Estimated by a model fitted to DFT

4H-SiC, C_Si substitution next to interstitial Fe | ML-estimated HSE06 (remark: shallow levels aren't counted) | transition level for +2/+1 relative to the VBM 0.94 eV
m-HfO2, vacancy on the Hf sublattice with a single As atom replacing O as its nearest neighbour | ML-predicted HSE06 (remark: shallow levels aren't counted) | transition level above valence band (-3/-5) 3.93 eV
β-Ga2O3, In at a site normally held by Ga directly beside a single Cl interstitial | estimated HSE06 (remark: shallow levels aren't counted) | ε(+1/0) referenced to the valence band edge 2.69 eV
HfZrO4 (space group Pc), nearest-neighbor pair of an extra, interstitial C atom and substitutional La on the Hf sublattice, an ordered alloy | estimated HSE06 (remark: shallow levels aren't counted) | transition level for 0/-1 relative to the VBM 3.2 eV
2H-MoS2 (space group P63/mmc), Sn-on-Mo substitution as a nearest neighbour of a single Se atom replacing S | ML-HSE06 (remark: shallow levels aren't counted) | ε(-1/-2) referenced to the valence band edge 0.68 eV
silicon, extra Be atom between lattice sites with substitutional C on the Si site as its nearest neighbour | ML-estimated HSE06 (remark: shallow levels aren't counted) | energy of the +2/+1 transition above the valence band top 0.14 eV
wurtzite GaN, Na on the Ga sublattice paired with interstitial Co at nearest-neighbour distance | ML-predicted HSE06 (remark: shallow levels aren't counted) | ε(+1/0) − E_V 1.14 eV
w-AlN, nearest-neighbor pair of an Y_Al substitution and iron in place of one aluminum atom | ML-predicted HSE06 (remark: shallow levels aren't counted) | E(0/-1) − E_VBM 3.32 eV
α-Al2O3, nearest-neighbor pair of selenium replacing an oxygen atom and fluorine at an oxygen site | estimated HSE06 (remark: shallow levels aren't counted) | +4/+3 thermodynamic level (from VBM) 0.07 eV
α-quartz SiO2, Al_Si substitutional defect and the H interstitial on neighbouring sites | surrogate HSE06 (remark: shallow levels aren't counted) | 0/-2 level, VBM-referenced 6.41 eV